Estimated by a model fitted to DFT

Q: What does ML-r2SCAN+rVV10 give for strontium pyroniobate (010) [Cmc2₁] deposited on strontium hafnate (001) [Pnma]?
A: The work of separation (WoS) is 1.2 J/m2.

Q: What does ML-r2SCAN+rVV10 give for a film of Al₃Sc(111) on N-terminated antiperovskite-structured Ti₃AlN(001) (remark: this method has passed no lab check, and failed one on pairs that react)?
A: The interfacial cleavage energy is 2.5 J/m2.

Task: estimate the ML-r2SCAN+rVV10 result for Zr₅Te₄(100) [I4/m] deposited on dinickel silicide (100) [Pnma].
Answer: work of separation (WoS) 1.7 J/m2

Q: What does ML-r2SCAN+rVV10 give for a film of CuAu(101) on rock salt-structured sodium fluoride (110) (remark: this method failed a lab check: a work of adhesion's change between two substrates)?
A: The interfacial cleavage energy is 0.6 J/m2.

Q: What does ML-r2SCAN+rVV10 give for niobium(100) [Im-3m] deposited on Pd₁₃Te₃(100) [Fd-3m]?
A: The work of separation (WoS) is 5.1 J/m2.

Task: estimate the ML-r2SCAN+rVV10 result for titanium(III) oxide (11-20) [R-3c] deposited on V₂MoO₈(010) [Cmm2] (remark: this method failed a lab check: work of separation).
Answer: work of separation (WoS) 2.6 J/m2

Q: What does ML-r2SCAN+rVV10 give for hafnium carbide (100) [Fm-3m] deposited on hafnium diboride (0001) [P6/mmm]?
A: The work of separation (WoS) is 4 J/m2.

Task: estimate the ML-r2SCAN+rVV10 result for Te₃SeO₈(001) [P-1] deposited on zinc fluoride (100) [P4₂/mnm].
Answer: work of separation (WoS) 0.3 J/m2

Task: estimate the ML-r2SCAN+rVV10 result for BaAu₂P₄(001) [Fddd] deposited on rubidium calcium fluoride (100) [Pm-3m].
Answer: work of separation (WoS) 0.5 J/m2

Task: estimate the ML-r2SCAN+rVV10 result for tungsten carbide (10-10) [P-6m2] deposited on zinc sulfide (110) [F-43m] (remark: this method failed a lab check: work of separation).
Answer: work of separation (WoS) 0.9 J/m2

Q: What does ML-r2SCAN+rVV10 give for lanthanum oxytelluride (101) [I4/mmm] deposited on copper indium oxide (01-12) [R-3m]?
A: The work of separation (WoS) is 0.8 J/m2.

Q: What does ML-r2SCAN+rVV10 give for molybdenum diboride (10-14) [R-3m] deposited on lanthanum copper oxysulfide (001) [P4/nmm] (remark: this method failed a lab check: work of separation)?
A: The work of separation (WoS) is 1.8 J/m2.